Values estimated by a neural network:

compound & space group & functional & modulus of rigidity (G) [GPa] \\
\hline
La4BiGa2Sr & P2/m & ML-r2SCAN+rVV10 & 20.2 \\